Estimates from a network trained on simulations for materials that may not exist (not first-principles results)

Calculations on melt-quenched amorphous 49.6Ta2O5·29.1MgO·14.5Ga2O3·6.8Al2O3 with ML-DFT (r2SCAN) (remark: a learned potential made the glass) yield a static dielectric constant of 14.9.
With ML-DFT (r2SCAN), we obtain for melt-quenched amorphous Hf0.78Sc0.18Al0.04O0.756N0.756 (remark: a learned potential made the glass) a static dielectric constant of 24.2.